{"compound": "InAsP (P content 6.25%)/GaAsP (P content 37.5%) heterostructure, pseudomorphic on GaAs(001)", "method": "ML-HSE06 + SOC", "remark": "this method failed a lab check", "valence band offset ΔEv (positive if lower in GaAs0.625P0.375) [eV]": 0.42}
{"compound": "amorphous Si-Al-Sr-O-N (cation ratio Si:Al:Sr = 44:43:13, N/(N+O) = 0.08)", "method": "ML-r²SCAN", "remark": "a learned potential made the glass", "ΔEf [eV atom⁻¹]": -2.91}
{"compound": "Cd3Si2GeSb3P3", "space_group": "C2", "system": "Pt on Si's site", "method": "an ML model of the study of a defect (r2SCAN+rVV10, against HSE06's band edges)", "remark": "further charges may be stable", "defect formation energy E_f (EF at midgap, most favorable chemical potentials) [eV]": 2.50}
{"compound": "F6FrPu", "space_group": "Pca21, no. 29", "method": "ML-r2SCAN and HSE06", "static εr": 6.45}
{"compound": "(001)-oriented CsMgNbSe4 surface", "space_group": "P21/m, no. 11", "method": "ML-r²SCAN", "surface energy per unit area [J/m²]": 0.11}
{"compound": "As4Nd2O9", "space_group": "P-1, no. 2", "method": "ML-r²SCAN", "high-frequency dielectric constant": 3.73}
{"compound": "lithium metavanadate (LiVO3)", "space_group": "P21/c, no. 14", "method": "ML-r2SCAN+U, with HSE06's ε∞", "static εr": 9.6}
{"compound": "Cu3Ga3Ti2", "space_group": "Pmmm, no. 47", "method": "ML-r²SCAN", "estimated band gap [eV]": 0.00}
{"compound": "Fe2IrMnO6", "space_group": "R3, no. 146", "method": "ML-r2SCAN+U", "unscreened plasma frequency [eV]": 0.92}
{"compound": "discandium trisulfide (Sc2S3)", "space_group": "C2/m, no. 12", "system": "Ni_S", "method": "ML-DD-RSH-CAM", "remark": "further charges may be stable", "acceptor ionization energy (0/-) [eV]": 2.26}
{"compound": "Mo3Tl/a-HfO2 interface", "method": "ML-r²SCAN", "remark": "a learned potential made the glass", "unrelaxed work of separation [J/m²]": 0.96}
{"compound": "CaHf10Nb6AlW", "space_group": "Pnma", "method": "ML-r²SCAN", "remark": "without LO-TO splitting", "highest optical phonon frequency at Γ [1/cm]": 245}
{"compound": "beryllium monosulfide (BeS)", "space_group": "F-43m, no. 216", "system": "H_i", "method": "ML-HSE", "remark": "further charges may be stable", "(+/0) CTL above the VBM [eV]": 2.43}
{"compound": "(001)-oriented NiSi2Sr surface", "space_group": "Cmcm, no. 63", "method": "ML-r²SCAN", "surface energy per unit area [J/m²]": 1.03}
{"compound": "La0.5Bi0.5ScO3/Na0.5Ag0.5TaO3 on KSbO3(001)", "method": "an ML model of a dielectric-dependent hybrid + SOC", "remark": "this method failed a lab check", "valence band offset ΔEv (positive if lower in Na0.5Ag0.5TaO3) [eV]": 0.51}
{"compound": "S3SeSnSr3", "space_group": "R3m, no. 160", "method": "ML-r2SCAN+rVV10", "isotopically pure average lattice thermal conductivity at 300 K (r2SCAN, BTE) [W/(m K)]": 2.72}
{"compound": "Sr3HfZn9Pd3Pt2", "space_group": "Cmmm", "method": "ML-r²SCAN", "unscreened plasma frequency [eV]": 3.65}
{"compound": "Br2Cl30Li3Mg3Os2Rb9", "space_group": "P-1, no. 2", "method": "ML-r2SCAN+rVV10", "modulus of rigidity [GPa]": 9.1}
{"compound": "BaPdTe", "space_group": "I41md, no. 109", "system": "F_Te", "method": "ML-DD-RSH-CAM", "remark": "further charges may be stable", "(+/0) CTL above the VBM [eV]": 0.67}
{"compound": "GaAs/In0.5625Al0.25Ga0.1875P heterostructure, pseudomorphic on In0.875Ga0.125P(110)", "method": "ML-HSE06 + SOC", "remark": "this method failed a lab check", "valence band offset ΔEv (positive if lower in In0.5625Al0.25Ga0.1875P) [eV]": 0.60}
{"compound": "ZrSiTe contact to ML SnSe", "method": "ML-r2SCAN+rVV10 with HSE06 band edges", "remark": "this method failed a lab check", "ΦBn [eV]": 1.42}
{"compound": "amorphous Ge28Si10S34Se28", "method": "an ML model of a learned potential", "ρ [g/cm³]": 3.27}
{"compound": "Au3O12Sc4Y", "space_group": "Im-3, no. 204", "method": "ML-HSE", "high-frequency dielectric constant": 5.12}
{"compound": "B2MnO5Sr", "space_group": "P-1, no. 2", "method": "ML-r2SCAN+U", "me* [m₀]": 0.54}